Predictions of a model fitted to DFT:

At the ML-DFT-r2SCAN level, the GaIn₃₁Sb₁₆P₁₆(210) surface (space group C2) shows a surface energy of 0.56 J/m².